1. monoclinic Rb2SiSe3 (C2/m, no. 12): ML-r2SCAN+rVV10 shifted to the HSE06 gap refractive index at long wavelengths 2.0